Estimates for ideal, clean interfaces

Formula & Method & Remark & Result \\
\hline
Sc(0001)–OsO$_2$(110) (rutile type) interface & ML-estimated r²SCAN+rVV10 & this method has passed no lab check, and failed one on pairs that react & ideal work of separation (W$_{sep}$) 5.63 J/m2 \\
Fd-3m MgIn2S4(100) on Fm-3m Ar(100) & ML-estimated r²SCAN+rVV10 & - & separation work 0.14 J/m2 \\
hexagonal PtSn(10-10)/hexagonal MoTe$_2$(0001) stack & ML-estimated r²SCAN+rVV10 & this method failed a lab check: work of separation & separation work 0.48 J/m2 \\
rhombohedral RbTmS$_2$(0001)/orthorhombic Sr$_2$PdO$_3$(001) stack & ML-estimated r²SCAN+rVV10 & - & separation work 0.31 J/m2 \\
Pnnm RuP2(010) on R-3m SmSI(0001) & ML-estimated r²SCAN+rVV10 & - & separation work 0.25 J/m2 \\
Fm-3m NiSi2(110) on F-43m GaSb(110) & ML-estimated r²SCAN+rVV10 & this method failed a lab check: work of separation & separation work 0.98 J/m2 \\
tetragonal ZrH$_2$(101)/rhombohedral MgTiO$_3$(0001) stack & ML-estimated r²SCAN+rVV10 & this method failed a lab check: work of separation & separation work 0.83 J/m2 \\
P4/nmm PaAs2(001) on Fm-3m Ir(110) & ML-estimated r²SCAN+rVV10 & - & separation work 3.77 J/m2 \\
Pm-3m LaPb3(111) on Fm-3m Co(110) & ML-estimated r²SCAN+rVV10 & - & separation work 2.62 J/m2 \\
cubic LaPb$_3$(111)/tetragonal Ba$_2$PbO$_4$(112) stack & ML-estimated r²SCAN+rVV10 & this method failed a lab check: work of separation & separation work 1.94 J/m2 \\
Re(0001) on TiO2-ended BaTiO3(001) (cubic perovskite structure) & ML-estimated r²SCAN+rVV10 & this method failed a lab check: a work of adhesion's change between two substrates & ideal work of separation (W$_{sep}$) 2.15 J/m2 \\
rhombohedral B$_{13}$C$_2$(01-15)/cubic SrZrO$_3$(100) stack & ML-estimated r²SCAN+rVV10 & this method failed a lab check: work of separation & separation work 2.14 J/m2 \\
cubic V$_3$Sb(110)/orthorhombic BaCl$_2$(100) stack & ML-estimated r²SCAN+rVV10 & this method failed a lab check: work of separation & separation work 0.91 J/m2 \\
orthorhombic Y$_4$C$_5$(110)/trigonal HfSe$_2$(0001) stack & ML-estimated r²SCAN+rVV10 & this method failed a lab check: work of separation & separation work 1.05 J/m2 \\
tetragonal NbP(001)/cubic CsH(100) stack & ML-estimated r²SCAN+rVV10 & this method failed a lab check: work of separation & separation work 1.09 J/m2 \\
orthorhombic Sb$_2$Se$_3$(100)/cubic YNiBi(110) stack & ML-estimated r²SCAN+rVV10 & - & separation work 1.11 J/m2 \\
cubic PdCu$_3$(111)/hexagonal TaB$_2$(0001) stack & ML-estimated r²SCAN+rVV10 & - & separation work 4.28 J/m2 \\
tetragonal Gd$_2$BiO$_2$(001)/cubic GaSb(100) stack & ML-estimated r²SCAN+rVV10 & this method failed a lab check: work of separation & separation work 2.05 J/m2 \\
Pd(111)–ZrC(001) (rock salt type) interface & ML-estimated r²SCAN+rVV10 & this method has passed no lab check, and failed one on pairs that react & ideal work of separation (W$_{sep}$) 3.17 J/m2 \\
hexagonal WN(10-10)/trigonal Ba$_5$Nb$_4$O$_{15}$(0001) stack & ML-estimated r²SCAN+rVV10 & this method failed a lab check: work of separation & separation work 0.65 J/m2 \\
hexagonal YGa$_2$(10-11)/monoclinic Pd$_7$Se$_2$(001) stack & ML-estimated r²SCAN+rVV10 & - & separation work 3.01 J/m2 \\
tetragonal NbAs(001)/orthorhombic NaMgF$_3$(101) stack & ML-estimated r²SCAN+rVV10 & this method failed a lab check: work of separation & separation work 0.97 J/m2 \\
Pt3Sn(111) on Ti-ended Ti3AlC2(0001) (312 MAX structure) & ML-estimated r²SCAN+rVV10 & this method has passed no lab check, and failed one on pairs that react & ideal work of separation (W$_{sep}$) 4.98 J/m2 \\
P-6m2 GaSe(0001) on F-43m BAs(111)A & ML-estimated r²SCAN+rVV10 & - & separation work 0.28 J/m2 \\
Ca(111)–Ti$_2$N(101) (anti-rutile type) interface & ML-estimated r²SCAN+rVV10 & this method has passed no lab check, and failed one on pairs that react & ideal work of separation (W$_{sep}$) 1.76 J/m2 \\
hexagonal TaSi$_2$(10-11)/cubic InSb(110) stack & ML-estimated r²SCAN+rVV10 & this method failed a lab check: work of separation & separation work 1.41 J/m2 \\
orthorhombic ZrSi$_2$(010)/monoclinic NbSe$_3$(001) stack & ML-estimated r²SCAN+rVV10 & - & separation work 2.05 J/m2 \\
orthorhombic Ti$_3$B$_4$(001)/tetragonal WB(112) stack & ML-estimated r²SCAN+rVV10 & - & separation work 4.68 J/m2 \\
tetragonal Zr$_9$S$_2$(001)/cubic NaBr(100) stack & ML-estimated r²SCAN+rVV10 & this method failed a lab check: work of separation & separation work 0.61 J/m2 \\
Pm-3m HfIr3(111) on Pm-3m NdCd(110) & ML-estimated r²SCAN+rVV10 & - & separation work 3.43 J/m2 \\
cubic Rb$_2$Se(110)/cubic YNiSb(110) stack & ML-estimated r²SCAN+rVV10 & - & separation work 0.93 J/m2 \\
trigonal CaZn$_2$P$_2$(0001)/trigonal Ge$_2$As$_2$Te$_5$(0001) stack & ML-estimated r²SCAN+rVV10 & - & separation work 0.53 J/m2 \\